ML-r²SCAN predicts that Ca5P4Ag in P4/mmm has an elastic constant (C44) of 23.2 GPa.

ML-r²SCAN predicts that GdCuOS in P4/nmm has an elastic constant (C44) of 32.7 GPa.

ML-r²SCAN predicts that LaFe2GeC in Cmcm has an elastic constant (C44) of 68.4 GPa.

ML-r²SCAN predicts that HfTi4Rh in C2/m has an elastic constant (C44) of 69.7 GPa.

ML-r²SCAN predicts that ZnP2 in I4_122 has an elastic constant (C44) of 56.6 GPa.

ML-r²SCAN gives NiIr2Ga3 in P-3m1 an elastic constant (C44) of 46.5 GPa.

ML-r²SCAN+rVV10 predicts that Sr5As4 in Pnma has an elastic constant (C44) of 26.9 GPa.

ML-r²SCAN gives Lu3BC3 in Cmcm an elastic constant (C44) of 38.6 GPa.

ML-r²SCAN gives NbNi21Pt5Rh6 in P-6m2 an elastic constant (C44) of 92.0 GPa.

ML-r²SCAN+rVV10 predicts that BiUSe3 in P2_1/m has an elastic constant (C44) of 18.8 GPa.

ML-r²SCAN gives Ti6Ga3C2N in C2/m an elastic constant (C44) of 120.5 GPa.

ML-r²SCAN predicts that Pt2ZnSi2 in P-3m1 has an elastic constant (C44) of 44.8 GPa.

ML-r²SCAN+rVV10 gives La3Sb2Se in Immm an elastic constant (C44) of 35.5 GPa.

ML-r²SCAN predicts that Sc3BiB7 in P-4m2 has an elastic constant (C44) of 108.0 GPa.

ML-r²SCAN gives RhSnBi2 in P-3m1 an elastic constant (C44) of 25.8 GPa.

ML-r²SCAN gives ordered BaVNiAs1.5P0.5 in R3m an elastic constant (C44) of 36.9 GPa.